Machine-learning estimates, not calculations

Crystal  Functional  Remark  Ideal work of separation (W<sub>sep</sub>) [J m-2]
P6/mmm ThNi<sub>2</sub>(10-11) on Fm-3m titanium nitride (100)  surrogate r2SCAN+rVV10  -  1.9
Im-3m lithium(110) on R-3m LiPb(01-12)  surrogate r2SCAN+rVV10  -  1.27
I4/mcm Hf2Ge(211) on P6/mmm LaZn5(10-10)  surrogate r2SCAN+rVV10  -  2.78
P6<sub>3</sub>/mmc magnesium(0001) on I4<sub>1</sub>/a strontium molybdate (001)  surrogate r2SCAN+rVV10  this method failed a lab check: work of separation  0.59
Im-3m iron(100) on Pm-3m YMg(111)  surrogate r2SCAN+rVV10  -  2.88
P63/mmc Co(0001) on Pmc21 ScAlN2(010) [wurtzite (10-10)]  surrogate r2SCAN+rVV10  this method failed a lab check: work of separation  1.98
R-3m HgIn(10-14) on F-43m AlSb(110)  surrogate r2SCAN+rVV10  this method failed a lab check: work of separation  0.95
Fdd2 Y<sub>3</sub>Ge<sub>5</sub>(011) on P-42<sub>1</sub>m barium tritelluride (001)  surrogate r2SCAN+rVV10  this method failed a lab check: work of separation  0.93